| compound | symmetry | case | method | remark | result |
|---|---|---|---|---|---|
| fcc Au(111) on top of orthorhombic RuGa2(111), coincidence cell 2 | - | - | ML-r2SCAN+rVV10 with HSE06 band edges | this method failed a lab check | Schottky barrier Φ_n 0.9 eV |
| NaAlCu2SiSe5 | No. 82 | - | ML-r2SCAN+rVV10 | - | incompressibility 55 GPa |
| Ca2HgCdS4 | R-3m | (10-14) surface | ML-r2SCAN | - | VBM depth below vacuum 5.3 eV |
| SiO2-P2O5-B2O3 glass (molar ratio 81.7:10.1:8.3) | - | - | ML-r2SCAN | a learned potential made the glass | ε(0) 3.9 |
| SiO2-Al2O3-Li2O glass (molar ratio 78:17.7:4.3) | - | - | ML-r2SCAN+rVV10 | a learned potential made the glass | mass density (ρ) 2.4 g/cc |
| Ni | No. 225 | gallium dissolved at low concentration | ML-r2SCAN | - | enthalpy of dissolution of the solute from its elemental form -1.0 eV |
| I41/a SrWO4(001) on Cmc21 BaZnF4(110) | - | - | ML-r2SCAN+rVV10 with HSE06 band edges | - | valence band offset of the film with respect to the substrate 0.6 eV |
| junction between InSb and Al0.625In0.375Sb on a (001) CdTe substrate | - | - | ML-HSE06 with spin–orbit coupling | this method failed a lab check | conduction band offset of the second layer with respect to the first layer 0.7 eV |